Machine-learning estimates, not calculations

{"formula": "4H-SiC", "case": "one Ti atom in place of a host Si atom next to one Ti atom in place of a host Si atom", "xc": "surrogate HSE06", "remark": "shallow levels aren't counted", "0/-1 thermodynamic level below the CBM [eV]": 0.29}